Approximate values from a learned model for real and hypothetical materials (not simulated directly).

Task: estimate the ML-HSE06 result for a Ge antisite on the Se site in Sn4Ge4SeS7 [Pm] (remark: further charges may be stable).
Answer: charge-state transition level (+1/0) referenced to the VBM 0.24 eV

Task: estimate the ML-r²SCAN+rVV10 result for a stack of two BiTcS3 monolayers (remark: this method failed a lab check).
Answer: work of separation W_sep 0.370 J m-2

Q: What does ML-r2SCAN give for NaCs2Ca2SbO6 [C2/m]?
A: The conduction-band effective mass is 0.45 m_0.

Task: estimate the ML-r²SCAN+U result for NiTeO4 [Imma] (remark: without LO-TO splitting).
Answer: highest phonon wavenumber at q = 0 (without LO–TO splitting) 785 cm-1

Q: What does ML-r²SCAN+rVV10 with HSE06 band edges give for a P interstitial in PrSi2P6 [Cmc21] (at the defect's most favorable μ limit) (remark: further charges may be stable)?
A: The formation energy with the Fermi level at midgap is 1.70 eV.

Task: estimate the ML-r²SCAN with hybrid band edges result for lanthanum disilicate/InGaAs2 (remark: a learned potential made the glass; this method failed a lab check).
Answer: E_c(insulator) - E_c(semiconductor) 3.60 eV

Task: estimate the ML-r2SCAN result for KLiZnF4 [Pmc21].
Answer: m_h* 3.3 m_0

Task: estimate the ML-r²SCAN with hybrid band edges result for Ta0.8Mg0.2O2.2/AlGaAs2 (remark: a learned potential made the glass; this method failed a lab check).
Answer: E_c(insulator) - E_c(semiconductor) 0.58 eV

Q: What does ML-HSE06 + SOC give for Al0.1875In0.8125As/Ga0.25Al0.75Sb, coherently strained to (001)-oriented Al0.8125Ga0.1875Sb (remark: this method failed a lab check)?
A: The E_c(second layer) - E_c(first layer) is 1.21 eV.

Task: estimate the ML-HSE06 result for a Cd vacancy in Ag2CdGeSe4 [Pmn21] (remark: further charges may be stable).
Answer: charge-state transition level (0/−1) referenced to the VBM 0.17 eV

Task: estimate the ML-r2SCAN result for a (0001) slab of Mg3Au2Sn [P-3m1].
Answer: E_surf 0.61 J m-2

Q: What does ML-r²SCAN+rVV10 give for 1L lead iodide contacted by silver(110)?
A: The unrelaxed W_sep is 0.43 J m-2.

Task: estimate the ML-r²SCAN with HSE06 band edges result for Ti3Sb/β-Ga2O3(100) (remark: this method failed a lab check).
Answer: electron barrier height 0.01 eV

Q: What does ML-PBEsol+U give for BaScCuFeO5 [P4mm]?
A: The high-frequency relative permittivity is 6.50.

Q: What does ML-r2SCAN give for a (0 1 1) slab of ScGeBO5 [P21/c]?
A: The E_surf is 1.02 J m-2.

Task: estimate the ML-r²SCAN with HSE06 band edges result for O on N's site in SrBe2N2 [I4/mcm] (remark: further charges may be stable).
Answer: charge-state transition level (+1/0) referenced to the VBM 3.08 eV

Q: What does ML-HSE06 give for melt-quenched amorphous Y–Si–Mg–Ti–O (16.1 at.% Y, 13.5 at.% Si, 4.1 at.% Mg, 3.7 at.% Ti and 62.6 at.% O) (remark: a learned potential made the glass)?
A: The estimated band gap including tail states is 4.77 eV.

Q: What does ML-r2SCAN give for amorphous Mg50Si27La23 oxide (remark: a learned potential made the glass)?
A: The formation energy E_f is -3.14 eV/atom.

Q: What does ML-r²SCAN+rVV10 with HSE06 band edges give for monolayer PbI2 on NbN(100) (remark: this method failed a lab check)?
A: The electron barrier height is 0.09 eV.

Task: estimate the ML-r2SCAN result for O solute in Al at 700 K.
Answer: grain boundary segregation free energy -0.31 eV

Q: What does ML-r²SCAN+rVV10 with HSE06 band edges give for a P-6m2 molybdenum monocarbide (10-10)/P31c germanium nitride (10-10) stack (remark: this method failed a lab check)?
A: The electron barrier height is 1.66 eV.

Q: What does ML-HSE06 + SOC give for AlAs/In0.0625Al0.3125Ga0.625As on GaAs(001) (remark: this method failed a lab check)?
A: The E_v(first layer) - E_v(second layer) is -0.44 eV.

Task: estimate the ML-r2SCAN result for a neutral Cu vacancy in Cu6As [R-3m] (Cu-rich chemical potentials).
Answer: formation enthalpy 0.20 eV

Q: What does ML-HSE06 give for a S vacancy in Mg6MnS8 [Fm-3m] (remark: further charges may be stable)?
A: The charge-state transition level (+1/0) referenced to the VBM is 1.33 eV.